Properties predicted by machine learning for known or invented materials

- Ruddlesden–Popper Ba$_{3}$Sn$_{2}$O$_{7}$: ML-r2SCANh high-frequency dielectric constant 3.9
- ordered Ba$_{3}$Mg$_{4.5}$Cd$_{1.5}$SnS$_{10}$ [P$\bar{4}$m2]: ML-r2SCAN and r2SCAN+rVV10 high-frequency dielectric constant 5.3
- LiHF2 [C2/c]: ML-DFT-r2SCAN high-frequency dielectric constant ε$_{∞}$ (r2SCAN) 1.9
- Ba$_{2}$Ra$_{2}$Hf$_{2}$TcPtO$_{12}$ [P$\bar{1}$]: ML-r2SCAN and r2SCAN+rVV10 high-frequency dielectric constant 5.7
- nickel diarsenate [C2/m]: ML-DFT-r2SCAN high-frequency dielectric constant ε$_{∞}$ (r2SCAN) 3.8
- FeSc$_{3}$O$_{6}$ [P1]: ML-DFT-HSE06 high-frequency dielectric constant 4.3
- CuNiO$_{2}$ [Pmmn]: ML-HSE06, on the structure from r2SCAN+U high-frequency dielectric constant 5.7
- CsAg$_{2}$SbTe$_{7}$P$_{2}$ [R$\bar{3}$]: ML-HSE06, on the structure from r2SCAN+rVV10 ion-clamped dielectric constant from the HSE06 hybrid functional 11
- Ba3SbN [P63/mmc]: ML-DFT-HSE06 high-frequency dielectric constant 8
- Y$_{6}$PoO$_{12}$ [R$\bar{3}$]: ML-DFT-r2SCAN high-frequency dielectric constant ε$_{∞}$ (r2SCAN) 4.3
- CoSnF$_{7}$ [C222$_{1}$]: ML-DFT-HSE06 high-frequency dielectric constant 2.5
- ordered Zn$_{4}$BeGe$_{0.5}$Si$_{2.5}$B$_{2}$O$_{14}$ [P1]: ML-HSE06, on the structure from r2SCAN ion-clamped dielectric constant from the HSE06 hybrid functional 2.9